formula & space group & system & method & workfunction [eV] \\
\hline
Mn4GaCu2Ni6 & I-4m2 & (112) surface & ML-r²SCAN & 4.45 \\
monoclinic Tb₂Ir₂H & No. 15 & (1 1 -3) surface & ML-r²SCAN & 3.53 \\